Machine-learning estimates for real and hypothetical materials (not simulated directly)

When crystalline Mo3Ta on amorphous ZrO2 with 4.5 O/nm² between them is calculated with ML-r²SCAN (remark: a learned potential made the glass), the unrelaxed work of separation is 3.11 J/m².
When crystalline NbVN2 on amorphous SiO2 is calculated with ML-r²SCAN (remark: a learned potential made the glass), the unrelaxed work of separation is 0.90 J/m².
When Fe3Tc on an a-Al2O3 substrate is calculated with ML-r²SCAN (remark: a learned potential made the glass), the unrelaxed work of separation is 1.95 J/m².
We ran ML-r²SCAN on CoRu on an a-ZrO2 substrate (remark: a learned potential made the glass) and found that its unrelaxed work of separation is 2.08 J/m².
We ran ML-r²SCAN on IrSb on an a-ZrO2 substrate, with 4.5 interfacial O atoms per nm² (remark: a learned potential made the glass) and found that its unrelaxed work of separation is 1.93 J/m².
We ran ML-r²SCAN on crystalline W3LuN4 on amorphous ZrO2 with 7 O/nm² between them (remark: a learned potential made the glass) and found that its unrelaxed work of separation is 4.26 J/m².
When crystalline IrNb on an a-HfO2 substrate, with 7 interfacial O atoms per nm² is calculated with ML-r²SCAN (remark: a learned potential made the glass), the unrelaxed work of separation is 3.63 J/m².
We ran ML-r²SCAN on AgCd on an a-ZrO2 substrate (remark: a learned potential made the glass) and found that its unrelaxed work of separation is 0.55 J/m².